Estimated by a model fitted to DFT

| Crystal | Space group | System | Method | Remark | Result |
|---|---|---|---|---|---|
| low quartz (SiO2) | - | Be in place of one Si atom paired with substitutional Zr on the Si sublattice | surrogate HSE06 | shallow levels aren't counted | ε(+1/0) referenced to the valence band edge 0.07 eV |
| BN | P63/mmc | vacancy-assisted Cl on N sites (with V_N) carrying total charge +3, hexagonal | estimated HSE06 | - | migration energy 4.31 eV |
| zinc-blende CdTe | - | F on Te's site next to La on Cd's site | ML-estimated HSE06 | shallow levels aren't counted | transition level for +2/0 relative to the VBM 1.04 eV |
| rutile SnO2 | - | Be on Sn's site next to Sb on Sn's site | ML-estimated HSE06 | - | energy gain upon Be_Sn(+1) + Sb_Sn(+1) → Be_Sn–Sb_Sn(+2) -0.02 eV |
| InGaZnO4 | P2/m | Na_Zn-Sr_In pair, an ordered alloy | ML-HSE06 | - | complex binding energy with E_F at mid-gap -0.37 eV |
| zinc-blende SiGe | F-43m | Ag occupying one Ge site directly beside P occupying one Si site, an ordered alloy | ML-predicted HSE06 | - | binding energy (Fermi level at the valence band's top) 0.56 eV |
| beta-Si3N4 | - | extra Fe atom between lattice sites as a nearest neighbour of a single Si atom replacing N | ML-HSE06 | - | association energy for Si_N(-1) + Fe_i(-1) → Si_N–Fe_i(-2) 0.82 eV |
| rutile TiO2 | - | In replacing a Ti atom next to substitutional Mg on the Ti sublattice | surrogate HSE06 | - | binding energy (positive if they attract) (In_Ti(-1) + Mg_Ti(0) → In_Ti–Mg_Ti(-1)) 0.29 eV |
| Cu2O | Pn-3m | Re substituting for Cu beside Ge on the Cu site | ML-predicted HSE06 | - | binding energy of the neutral pair 0.51 eV |
| HfZrO4 | Pc | one La atom in place of a host Hf atom and As on the Zr sublattice side by side, an ordered alloy | ML-HSE06 | - | binding energy (positive if they attract) (As_Zr(+1) + La_Hf(+1) → As_Zr–La_Hf(+2)) 0.51 eV |
| GaSb | - | interstitially diffusing Mn, q = +2, zinc-blende | ML-predicted HSE06 | - | hopping barrier for long-range diffusion 0.59 eV |
| C | - | interstitial Mg in the 0 charge state, diamond-cubic | ML-estimated r2SCAN | - | rate-limiting migration barrier 1.85 eV |